# Machine-learning estimates for known or invented materials (not calculations)

Ag7MnTi32Ge24 (space group Pmm2) by ML-r²SCAN -> reflectance (550 nm) 49.0 %
AlPd3 (space group I4_1/acd) by ML-r²SCAN -> reflectance (550 nm) 60.1 %